formula & space group & method & vacuum work function [eV] \\
\hline
SrCo4Zn(11-22) slab & P-6m2, no. 187 & ML-r²SCAN & 3.3 \\